Estimates for ideal, clean interfaces

[surrogate r2SCAN+rVV10] R-3c GaF3(0001) on Pnna SnWO4(010): ideal work of separation = 0.84 J/m^2
[surrogate r2SCAN+rVV10] Ag(111) (Fm-3m)/ScAl3(111) (Pm-3m): ideal work of separation = 2.35 J/m^2
[surrogate r2SCAN+rVV10] Y2BiO2(103) (I4/mmm)/GeTe(11-20) (R3m) (remark: this method failed a lab check: work of separation): ideal work of separation = 0.8 J/m^2
[surrogate r2SCAN+rVV10] Al(100) (Fm-3m)/NdGa2(10-11) (P6/mmm): ideal work of separation = 1.99 J/m^2
[surrogate r2SCAN+rVV10] YGa2(0001) (P6/mmm)/Ag(100) (Fm-3m): ideal work of separation = 2.2 J/m^2
[surrogate r2SCAN+rVV10] AgInO2(01-12) (R-3m)/KPrTe2(10-14) (R-3m): ideal work of separation = 0.83 J/m^2
[surrogate r2SCAN+rVV10] Fm-3m CaTe(100) on Pm-3m CsHgF3(100): ideal work of separation = 1.61 J/m^2
[surrogate r2SCAN+rVV10] P21/m Pt6Si5(001) on P-3m1 CaI2(0001) (remark: this method failed a lab check: work of separation): ideal work of separation = 0.27 J/m^2
[surrogate r2SCAN+rVV10] LaZn(111) (Pm-3m)/Ti2O3(11-20) (R-3c): ideal work of separation = 1.57 J/m^2
[surrogate r2SCAN+rVV10] Fd-3m Ge(110) on Cmcm AgCuS(010): ideal work of separation = 1.3 J/m^2
[surrogate r2SCAN+rVV10] YIr2(110) (Fd-3m)/BaO2(001) (I4/mmm) (remark: this method failed a lab check: work of separation): ideal work of separation = 3.25 J/m^2
[surrogate r2SCAN+rVV10] P42/mnm ZnF2(101) on Cmc21 Al4CO4(010): ideal work of separation = 2.05 J/m^2